{"compound": "Cu2ThO4", "space_group": "I41/a, No. 88", "method": "ML-r2SCAN+U", "largest site-resolved magnetic moment [Bohr magnetons]": 0.62}
{"compound": "Sc2MoN", "space_group": "P21/m", "method": "ML-DFT (r2SCAN)", "largest site-resolved magnetic moment [Bohr magnetons]": 0.209}
{"compound": "LiPbSrIrSe6", "space_group": "P4/nmm, No. 129", "method": "ML-DFT (r2SCAN)", "largest site-resolved magnetic moment [Bohr magnetons]": 0.366}
{"compound": "LiMnGe2O6", "space_group": "C2/c, No. 15", "method": "ML-DFT (r2SCAN)", "largest site-resolved magnetic moment [Bohr magnetons]": 3.22}